Rough figures, taken from calculations and perturbed at random

Compound; Space group; Case; Functional; Remark; Eb (Ca_{Al}′ + Vac_{Al}^× → (Ca_{Al}–Vac_{Al})′, positive means attraction) [eV]
alpha-Al2O3; R-3c, rhombohedral; aluminum vacancy defect paired with calcium incorporated on the aluminum sublattice; approximate HSE06; "Ca_Al–v_Al(-1) can rearrange into a lower defect; Ca_Al–v_Al can rearrange into a lower defect; v_Al can rearrange into a lower defect"; 0.56